# Approximate values from a learned model for possibly hypothetical materials (not simulated directly)

Nb₃VFe₄ in P4/mmm by ML-DFT-r2SCAN -> elastic constant (C44) 64.0 GPa
ordered Ga₀.₂₅Al₁.₇₅O₃ in R3̄ by ML-DFT-r2SCAN -> elastic constant (C44) 149.0 GPa
Sr5LiZn2 in I4/mcm by ML-DFT-r2SCAN -> elastic constant (C44) 8.4 GPa
Sr₃IrSn₃ in C2/m by ML-DFT-r2SCAN -> elastic constant (C44) 27.8 GPa
Ca₂Sr₂Ti in C2/m by ML-DFT-r2SCAN -> elastic constant (C44) 11.7 GPa
Tc₂CoNi₃Si₄ in P4̄m2 by ML-DFT-r2SCAN -> elastic constant (C44) 118.3 GPa
Y₃Zn₂Sb₄ in C2/m by ML-r2SCAN+rVV10 -> elastic constant (C44) 31.0 GPa
TiRh4Sb3 in P4/mmm by ML-DFT-r2SCAN -> elastic constant (C44) 44.3 GPa
gadolinium tantalate in I4̄2m by ML-DFT-r2SCAN -> elastic constant (C44) 23.9 GPa
La₆Ga₂Al in Immm by ML-DFT-r2SCAN -> elastic constant (C44) 20.1 GPa
Sr₃Co₄Ti in R3̄m by ML-DFT-r2SCAN -> elastic constant (C44) 10.5 GPa
ZnPbVO₅ in P1̄ by ML-r2SCAN+U -> elastic constant (C44) 27.3 GPa